Estimated by a model fitted to DFT

hexagonal ZnO(101̄0)/hexagonal BeO(101̄0) interface by estimated r2SCAN+rVV10 => work of separation 0.9 J/m²
Pmn21 WTe2(001) on P63/mmc Pm(0001) by estimated r2SCAN+rVV10 => work of separation 1.9 J/m²
Cmcm NiB(010) on I4/mcm W2B(211) by estimated r2SCAN+rVV10 => work of separation 4.2 J/m²
Pnma IrSi(011) on P6/mmm ThIr5(10-10) by estimated r2SCAN+rVV10 => work of separation 3.7 J/m²
Ti(0001) on top of wolframite-structured MgWO₄(010) by estimated r2SCAN+rVV10 (remark: this method failed a lab check: a work of adhesion's change between two substrates) => work of separation 3.3 J/m²
R-3 ZnSnF6(01-12) on R-3c LaAlO3(11-20) by estimated r2SCAN+rVV10 => work of separation 1.4 J/m²
3C-Ag(110)/monoclinic ZrS₃(001) interface by estimated r2SCAN+rVV10 (remark: this method failed a lab check: work of separation) => work of separation 0.7 J/m²
tetragonal AgLaOS(102)/rhombohedral Ba₃Nb₂O₈(011̄2) interface by estimated r2SCAN+rVV10 => work of separation 0.9 J/m²
Pm-3m FeNi3(111) on Pm-3m BaMoO3(111) by estimated r2SCAN+rVV10 => work of separation 3.3 J/m²
tetragonal HfH₂(101)/rhombohedral PdCoO₂(011̄5) interface by estimated r2SCAN+rVV10 => work of separation 3.3 J/m²
Fm-3m RbBr(100) on F-43m SiC(100) by estimated r2SCAN+rVV10 => work of separation 0.5 J/m²
Fd-3m MgAl2O4(110) on I4/mmm Sr2ZnN2(001) by estimated r2SCAN+rVV10 => work of separation 1.3 J/m²
tetragonal FePt(001)/cubic RbF(100) interface by estimated r2SCAN+rVV10 (remark: this method failed a lab check: work of separation) => work of separation 0.2 J/m²
cubic LaNi₂(100)/orthorhombic CuTe(001) interface by estimated r2SCAN+rVV10 => work of separation 1.6 J/m²
rhombohedral MoB₂(101̄4)/monoclinic HfSe₃(101) interface by estimated r2SCAN+rVV10 (remark: this method failed a lab check: work of separation) => work of separation 1.2 J/m²
I4/mmm In(101) on P63/mmc Hf(10-11) by estimated r2SCAN+rVV10 => work of separation 2.9 J/m²
tetragonal BaSe₃(101)/cubic InP(111)B interface by estimated r2SCAN+rVV10 => work of separation 0.9 J/m²
cubic SiC₂N₄(111)/hexagonal Na₃P(0001) interface by estimated r2SCAN+rVV10 => work of separation 1.2 J/m²
Pm-3m CuAu3(100) on P-6m2 TaN(11-20) by estimated r2SCAN+rVV10 => work of separation 3.2 J/m²
P6/mmm SrAg5(10-10) on Cmcm ScGe(111) by estimated r2SCAN+rVV10 => work of separation 1.5 J/m²
full-Heusler Co₂FeSi(111)/cubic Ge(110) interface by estimated r2SCAN+rVV10 (remark: this method failed a lab check: work of separation) => work of separation 3.6 J/m²
tetragonal Co₂B(101)/tetragonal AuI(001) interface by estimated r2SCAN+rVV10 (remark: this method failed a lab check: work of separation) => work of separation 0.8 J/m²
C11b TaNi₂(110)/cubic K₂O(111) interface by estimated r2SCAN+rVV10 (remark: this method failed a lab check: work of separation) => work of separation 1.7 J/m²
hexagonal Tc(0001)/rhombohedral LaSb₅O₁₂(101̄4) interface by estimated r2SCAN+rVV10 (remark: this method failed a lab check: work of separation) => work of separation 2.2 J/m²